Learned estimates of DFT results for known or invented materials (not first-principles results):

Sb(01-12)/monolayer SnSe contact | ML-r2SCAN+rVV10 | unrelaxed separation energy per unit area 0.46 J/m²
amorphous Ti76Si19Y5 oxide | ML-HSE06 (remark: a learned potential made the glass) | predicted band gap including tail states 4.01 eV
Ba0.5Ca0.5Zr0.75Hf0.25O3–LaSc0.75Al0.25O3 heterointerface, strained to SrTiO3 (001) | an ML model of a dielectric-dependent hybrid with spin–orbit coupling (remark: this method failed a lab check) | valence band offset ΔE_v (positive if lower in the second layer) -0.53 eV
K3OBr in Pnma | ML-r2SCAN+rVV10 (remark: without LO-TO splitting) | highest-frequency Γ mode without LO–TO splitting 328 cm⁻¹
ordered Ba0.2Sr0.8Zn in P4/mmm | ML-r2SCAN | K_0 26.9 GPa
K3NaPu2O9 in P-3m1 | ML-r2SCAN | K_0 70 GPa
NaTl2BO3 in R-3, (0001) facet | ML-r2SCAN | surface energy per unit area 0.12 J/m²
SiO2/HfO2 (amorphous, oxide dipole layer with Lu/Th = 50/50) | ML-r2SCAN (remark: a learned potential made the glass; this method failed a lab check; the HfO2 is largely crystalline) | V_t shift -0.285 V
BaMn2PN in P1 | ML-r2SCAN | heat of formation -0.86 eV atom⁻¹
Y2RhH4 in Pnma | ML-r2SCAN+rVV10 | K_0 90 GPa
AgSrVO4 in Pnma, Ag/Sr site exchange, charge: 0 | ML-r2SCAN | site-exchange energy for two neighboring atoms 1.28 eV
BaAl2Ge in Pmmn, migration of the Al vacancy, path: the easiest | ML-r2SCAN on a learned potential's paths | activation energy for migration 0.85 eV
Zn3Te2Se in Cc, Li-for-Zn substitution | ML-r2SCAN+rVV10 with HSE06 band edges (remark: further charges may be stable) | (0/1-) charge transition level above the VBM 0.04 eV
CuPS in Pnma, (010) surface | ML-r2SCAN | vacuum work function 5.30 eV
largely disordered Tc3Pb gate on amorphous ZrO2 | ML-r2SCAN (remark: a learned potential made the glass) | unrelaxed interfacial separation energy per unit area 1.01 J/m²
amorphous 48.5Sc2O3·46.2BaO·5.4P2O5 | ML-r2SCAN (remark: a learned potential made the glass) | static dielectric constant 16.2
BaSrSiS2O2 in P4/mmm | ML-r2SCAN | heat of formation -2.54 eV atom⁻¹
LaZnPt in P63mc, neutral Zn vacancy, zinc-rich environment | ML-r2SCAN | E_form 1.03 eV
Na9Al2TlSb3As3 in P21/c | ML-r2SCAN+rVV10 | K_0 28.6 GPa
CdGaBiSe in R3m, (10-14) surface | ML-r2SCAN | vacuum work function 4.44 eV
Mg3Mn2N4 in C222, (201) facet | ML-r2SCAN | energy of hydrogen adsorption with the regularized-restored SCAN (r²SCAN) functional -0.81 eV
Y5Ni2Ge in I4/mcm | ML-r2SCAN | predicted E_gap 0.00 eV
LuCrMo2O10 in I-42d | ML-HSE06 | high-frequency dielectric constant 3.68
Hf2SiAs in R32 | ML-r2SCAN | plasma frequency ω_p 3.93 eV